Estimates, from a fitted model

For each compound: ML-estimated band gap [eV]; ML-estimated shear modulus [gigapascals]
CdAg2SnS4 | 1.82 15
Ca2O5S | 6.41 31
SrZrF6 | 8.70 22
Rb2AgBi0.04Fe0.96Br6 | 1.47 9
Cu3Ge3Mn2Rb12Se14 | 2.04 11
Bi2O10Te2W | 3.16 32
GaSe6Sr4Tl | 2.21 21
SnZr0.62Ti0.38Se3 | 0.80 18
In0.99Ga0.01CuGeSe4 | 1.46 21
B8Se2TbV | 1.33 110
KSb2AuSe5 | 1.31 11
Cs4Zn1.92Eu0.08Sb2Se7 | 1.91 8
SrLiPSe4 | 2.59 14
ordered Sn0.5Si0.5Te2 | 0.71 12
Sn0.91Zr0.09O2 | 4.06 100
CsCu4In5O12 | 1.84 52
Cu0.675Ga0.62Ge0.365S1.98O0.02 | 2.27 30
CrKS6W2 (Pnma) | 0.82 30
Ag2CdSe4Si | 2.01 15
Cs1.8Rb0.2SnAs2Se9 | 1.62 9
NaAs | 1.11 13
Rb0.7Cs0.3CdBr3 | 3.92 8
Bi2FO4Y | 2.69 42
Sr1.92Ca0.08YTaO6 | 4.70 78
La3InNiS6.93O0.07 | 1.78 27
CdCu2Se4Si | 1.93 24
Hg3SI3Br | 2.37 7.8
TbScS3 | 2.01 38
CrO3Sb | 1.98 70
Sm2MnTe0.06NiS5.94 (P2_1/c) | 0.80 37
BaRbS4Sb | 2.69 10
Br2I2MgSr | 4.99 10